Machine-learning estimates, not calculations

1. LuNiSb(110) grown on NaI(100): ML-r2SCAN+rVV10 ideal work of separation 0.5 J/m^2